Approximate values: calculated results with some random noise added.

The table lists the approximate HSE complex binding energy for Fermi energy at mid-gap (positive = bound) for Sc on Hf's site next to Y on Zr's site in HfZrO4 (Pc, an ordered alloy) as about -0.07 eV.
Property: complex binding energy for Hf_Zr^× + O_i^× ⇌ (Hf_Zr–O_i)^× (positive = bound); system: a defect pair of an O interstitial and a Hf substitutional on Zr in monoclinic ZrO2; approximate PBE0 value: about 0.36 eV.
For a defect pair of an O-site vacancy and a Zr substitutional on Ga in beta-Ga2O3 (C2/m, #12), the complex binding energy for Zr_Ga^• + V_O^× + e⁻ ⇌ (Zr_Ga–V_O)^× (positive = bound) at the approximate HSE level of theory is about -0.30 eV.
Turning to a defect pair of an O-site vacancy and a Si substitutional on Hf in HfO2 (Pca21, #29), the approximate r²SCAN complex binding energy for Si_Hf′′ + V_O′′ ⇌ (Si_Hf–V_O)′′′′ (positive = bound) amounts to about 1.61 eV.
For a defect pair of a Ta substitutional on Zr and a Ga substitutional on Zr in baddeleyite (ZrO2), the approximate r²SCAN complex binding energy for Ga_Zr′ + Ta_Zr^• ⇌ (Ga_Zr–Ta_Zr)^× (positive = bound) is about 0.63 eV.
Within approximate r²SCAN, the complex binding energy for Be_Ga′ + Si_Ga^• ⇌ (Be_Ga–Si_Ga)^× (positive = bound) for a defect pair of a Si substitutional on Ga and a Be substitutional on Ga in β-Ga2O3 comes to 0.6 eV.
For the complex binding energy for Sr_Hf^× + V_O^•• ⇌ (Sr_Hf–V_O)^•• (positive = bound) of a defect pair of an O-site vacancy and a Sr substitutional on Hf in ordered Hf0.5Zr0.5O2 (Pc, #7, alloy in an ordered configuration) (remark: the host may rearrange around Sr_Hf–v_O(+2)), approximate HSE yields about 0.91 eV.
For the complex binding energy for Ga_Al^× + Sc_Al^× ⇌ (Ga_Al–Sc_Al)^× (positive = bound) for Ga on Al's site next to Sc on Al's site in wurtzite AlN (P63mc), the approximate PBE0 value is -0.4 eV.
Here the complex binding energy for S_O^× + W_Hf^× ⇌ (S_O–W_Hf)^× (positive = bound) for a defect pair of a W substitutional on Hf and a S substitutional on O in monoclinic HfO2 (P21/c, #14) (remark: a level of S_O–W_Hf may be missing) is given by approximate r²SCAN as 0.42 eV.
Result for a defect pair of a B-site vacancy and a Si substitutional on As in cubic BAs, approximate HSE level, complex binding energy for Si_As′ + V_B^× ⇌ (Si_As–V_B)′ (positive = bound): about 0.51 eV.
